Estimated by a model fitted to DFT

We ran ML-predicted HSE06 on substitutional Lu on the Si sublattice paired with N in place of one O atom in zircon-type HfSiO4 (remark: shallow levels aren't counted) and found that its +4/+2 level, VBM-referenced is 1.41 eV.
When the F_i-Ni_i complex in monoclinic HfO2 is calculated with ML-predicted HSE06 (remark: shallow levels aren't counted), the energy of the -2/-3 transition above the valence band top is 5.6 eV.
When F occupying one Se site immediately neighbouring one Cl atom in place of a host Se atom in bulk 2H-WSe2 is calculated with ML-predicted HSE06 (remark: shallow levels aren't counted), the transition level for +1/0 relative to the VBM is 0.82 eV.
When Mg substituting for Ge with the Ge vacancy as its nearest neighbour in diamond-cubic Ge is calculated with ML-estimated HSE06 (remark: shallow levels aren't counted), the position of the -1/-2 level above the VBM is 0.26 eV.
We ran ML-estimated HSE06 on the Li_Mo-H_i pair in bulk 2H-MoS2 (remark: shallow levels aren't counted) and found that its transition level above valence band (0/-1) is 0.31 eV.
We ran ML-estimated HSE06 on Sn on Zn's site next to interstitial Ni in wurtzite ZnO [P63mc] (remark: shallow levels aren't counted) and found that its +1/0 thermodynamic level (from VBM) is 2.2 eV.
When Si on W's site next to Ti on W's site in bulk 2H-WS2 is calculated with estimated HSE06 (remark: shallow levels aren't counted), the position of the -2/-3 level above the VBM is 1.37 eV.
When the P_O-V_La complex in rhombohedral LaAlO3 is calculated with ML-HSE06 (remark: shallow levels aren't counted), the 0/-2 level relative to the VBM is 2.79 eV.
We ran ML-predicted HSE06 on a nearest-neighbor pair of substitutional Ti on the In sublattice and Be on the In site in bixbyite In2O3 (remark: shallow levels aren't counted) and found that its energy of the +2/+1 transition above the valence band top is 0.64 eV.
When As on Ga's site next to Hf on Ga's site in zinc-blende GaAs [F-43m] is calculated with ML-estimated HSE06 (remark: shallow levels aren't counted), the transition level above valence band (+2/+1) is 0.43 eV.
We ran estimated HSE06 on C at a site normally held by O and Fe on the Si sublattice side by side in low quartz (SiO2) (remark: shallow levels aren't counted) and found that its energy of the -2/-3 transition above the valence band top is 6.41 eV.
When a pair made of vanadium at an interstitial site and a substitutional tin impurity at the silicon site in zircon-type ZrSiO4 is calculated with ML-HSE06 (remark: shallow levels aren't counted), the (0/1−) level relative to the valence band maximum is 5.15 eV.
When the nearest-neighbour configuration of the Fe-on-B substitution and Ti on the B sublattice in h-BN [P63/mmc] is calculated with estimated HSE06 (remark: shallow levels aren't counted), the (-1/-2) level measured from the valence band maximum is 5.3 eV.
We ran estimated HSE06 on Be on Si's site next to O on N's site in beta-Si3N4 (remark: shallow levels aren't counted) and found that its -1/-3 level relative to the VBM is 5.64 eV.
When an interstitial Li atom with N substituting for Si as its nearest neighbour in silicon is calculated with ML-estimated HSE06 (remark: shallow levels aren't counted), the ε(+1/0) above the valence band maximum is 0.01 eV.
When a single P atom replacing C with an extra N atom between lattice sites as its nearest neighbour in diamond (C) is calculated with estimated HSE06 (remark: shallow levels aren't counted), the energy of the +1/0 transition above the valence band top is 1.53 eV.
When a nearest-neighbor pair of interstitial N and Sc substituting for Zr in HfZrO4 [Pc] (an ordered alloy) is calculated with ML-estimated HSE06 (remark: shallow levels aren't counted), the transition level for +2/+1 relative to the VBM is 1.47 eV.
We ran estimated HSE06 on Na on Zr's site next to interstitial O in monoclinic ZrO2 [P21/c] (remark: shallow levels aren't counted) and found that its ε(-3/-5) − E_V is 3.1 eV.
When a complex of a single Be atom replacing Si and a single Bi atom replacing Si at nearest-neighbour separation in 3C-SiC [F-43m] is calculated with ML-estimated HSE06 (remark: shallow levels aren't counted), the position of the 0/-1 level above the VBM is 0.8 eV.
We ran ML-HSE06 on Cl on Se's site next to interstitial Cr in zinc-blende ZnSe (remark: shallow levels aren't counted) and found that its (+1/0) level measured from the valence band maximum is 2.35 eV.
We ran ML-HSE06 on Na on the Si site paired with Sn on the Si site in sinoite (Si2N2O) (remark: shallow levels aren't counted) and found that its E(0/-1) − E_VBM is 1.34 eV.
We ran estimated HSE06 on interstitial Ni with the Mo_Ga substitutional defect as its nearest neighbour in beta-Ga2O3 (remark: shallow levels aren't counted) and found that its transition level above valence band (+2/+1) is 2.53 eV.
We ran ML-HSE06 on N at an O site beside Fe in place of one Y atom in bixbyite Y2O3 (remark: shallow levels aren't counted) and found that its transition level above valence band (-1/-2) is 3.66 eV.
We ran surrogate HSE06 on the 1NN complex of the N interstitial with Co at an interstitial site in hexagonal GaN (remark: shallow levels aren't counted) and found that its transition level above valence band (+2/+1) is 1.33 eV.
When a vacancy of O next to interstitial Cr in quartz-type GeO2 is calculated with ML-predicted HSE06 (remark: shallow levels aren't counted), the thermodynamic 0/-1 level above the valence band is 5.32 eV.
We ran surrogate HSE06 on a complex of copper in place of one tin atom and lutetium on the tin site in litharge-type SnO (remark: shallow levels aren't counted) and found that its thermodynamic charge transition level (0/-1) from the valence band is 0.37 eV.
When the first-neighbour pair formed by one P atom in place of a host In atom and one Li atom in an interstitial position in zinc-blende InP is calculated with estimated HSE06 (remark: shallow levels aren't counted), the transition level for +3/+1 relative to the VBM is 0.48 eV.
We ran ML-HSE06 on Mg replacing an Al atom next to a W atom occupying an Al site in α-Al2O3 (remark: shallow levels aren't counted) and found that its ε(-1/-2) above the valence band maximum is 7.02 eV.
We ran surrogate HSE06 on a S_O substitution paired with a Mn_i interstitial in bixbyite Sc2O3 (remark: shallow levels aren't counted) and found that its transition level above valence band (+5/+3) is 1.23 eV.
When chlorine replacing an oxygen atom paired with an extra, interstitial potassium atom in anatase TiO2 is calculated with ML-HSE06 (remark: shallow levels aren't counted), the +8/+4 thermodynamic level (from VBM) is 0.68 eV.
We ran ML-HSE06 on P on Ge's site next to interstitial C in zinc-blende SiGe [F-43m] (an ordered alloy) (remark: shallow levels aren't counted) and found that its thermodynamic +1/0 level above the valence band is 0.44 eV.
We ran surrogate HSE06 on one Ta atom in place of a host B atom in the first coordination shell of one Mn atom in place of a host B atom in zinc-blende BAs (remark: shallow levels aren't counted) and found that its transition level for +2/+1 relative to the VBM is 0.63 eV.